Estimates, from a fitted model

For each compound: ML-estimated atomic volume Ω [Å³]; ML-estimated formation enthalpy [eV/atom]
LuBi0.1Ge1.9 (Cmcm): 20.1 -0.63
Sb4Se5Cl2 (Pnma): 27.5 -0.41
Y4Ti2Nb2O15: 12.18 -3.5
SrAs6Pt4O24: 13.44 -1.3
H8NiBr4F4: 14.93 -1.0
Cs6P4Pb3S16: 29.8 -0.9
Rb2Ba2Cu2S3O14: 14.94 -2.1
Er7Co4Ge12Se: 18.42 -0.74
Er2SeO4: 14.68 -3.0
ZnMnTeS3F2: 20.3 -1.2
Sr3SiN: 26.8 -0.66
KNaCa2C6N6: 17.85 -0.38
Ba2Sm0.2Ho0.8RuO6 (Fm-3m): 14.58 -2.8
P4H4BrNO6: 13.39 -1.4
GePPd5: 14.54 -0.53
GaAgAs4S8: 22.8 -0.28
Na3MnZn2As3: 21.0 -0.51
C12H14CdN4O14: 10.01 -0.65
CuFe2S4: 16.37 -0.53
BaGe2Os2: 20.9 -0.31
Ga3Ni9B4 (P-62c): 10.14 -0.36
Ca2CoV2HO9: 11.73 -2.5
RbCrBi2Se2O11: 15.23 -1.3
RbTb2Tl3Te5: 35.5 -1.0